Machine-learning estimates, not calculations

{"compound": "PtGeSe(010) [Pca2₁] covered by Ni₃P(100) [I4̄]", "method": "ML-predicted r2SCAN+rVV10", "remark": "this method failed a lab check: work of separation", "interface separation energy [J m-2]": 1.93}
{"compound": "Ti₂O(011̄1) [P3̄m1] covered by NbC(100) [Fm3̄m]", "method": "ML-predicted r2SCAN+rVV10", "interface separation energy [J m-2]": 2.87}
{"compound": "SrNbO₃(010) [Pnma] covered by LaNi₂(100) [Fd3̄m]", "method": "ML-predicted r2SCAN+rVV10", "interface separation energy [J m-2]": 2.18}
{"compound": "NbFeSb(110) [F4̄3m] covered by K₂Te(110) [Fm3̄m]", "method": "ML-predicted r2SCAN+rVV10", "interface separation energy [J m-2]": 1.01}
{"compound": "MgI₂(0001) [P3̄m1] covered by Nb₃Au(111) [Pm3̄n]", "method": "ML-predicted r2SCAN+rVV10", "remark": "this method failed a lab check: work of separation", "interface separation energy [J m-2]": 0.67}
{"compound": "Pnma Nb2C(100) on P63/mmc AgAlO2(11-20)", "method": "ML-predicted r2SCAN+rVV10", "remark": "this method failed a lab check: work of separation", "interface separation energy [J m-2]": 3.13}
{"compound": "Pnma SrRuO3(010) on Pm-3m HoTl(110)", "method": "ML-predicted r2SCAN+rVV10", "interface separation energy [J m-2]": 4.42}
{"compound": "P4/nmm ZrS(001) on F-43m InP(100)", "method": "ML-predicted r2SCAN+rVV10", "remark": "this method failed a lab check: work of separation", "interface separation energy [J m-2]": 0.85}